Estimates, from a fitted model

# ML-estimated lattice constant a [Å]; ML-estimated average atomic volume [Å^3]; ML-estimated bulk modulus B [GPa]; ML-estimated formation enthalpy [eV/at.]
La-Ni compound La2Ni (P-3m1, no. 164): 7.7 28.0 37.7 -0.22
Dy-Fe-Mn compound DyFe0.15Mn1.85 (Fd-3m, no. 227): 8.5 17.91 78 -0.12
lithium gadolinium sulfide (LiGd5S8) (I-43d, no. 220): 9.3 21.2 77 -2.26
MoS0.66Se1.34 (P63/mmc, no. 194): 3.23 19.32 50 -0.85
Cu2ZnSn0.6Si0.4Te4 (I-42m, no. 121): 6.14 27.2 52 -0.28
Fd-3m Mg2Zr0.81Hf0.19: 9.3 22.5 61 -0.08
thulium rhodium oxide (Tm3Rh6O2) (Im-3m, no. 229): 6.04 15.00 187 -1.41
Ga3PrB4O12 (R32, no. 155): 9.0 9.76 169 -2.70